A fitted model's guesses.

| Compound | Symmetry | Method | Result |
|---|---|---|---|
| Ag3InZn3 | Cmmm | ML-r²SCAN | spectral reflectance R(λ) at 650 nm 75 % |
| Sc2MgPtO6 | R-3, no. 148 | ML-HSE06 | predicted minimum vertical gap between the valence and conduction bands 4.2 eV |